Surrogate-model predictions

Q: What does ML-estimated HSE06 give for the C_Zr substitutional defect paired with C occupying one O site at nearest-neighbour distance in monoclinic ZrO2?
A: The binding energy for all-neutral constituents is 3.53 eV.